Estimated by a model fitted to DFT

Within estimated r2SCAN+rVV10, trigonal titanium ditelluride (0001)/tetragonal CoGa3 (100) is found to have a work of separation of 0.82 J/m². Within estimated r2SCAN+rVV10, hexagonal molybdenum diselenide (0001)/trigonal Ag2BaS2 (0001) is found to have a work of separation of 0.5 J/m².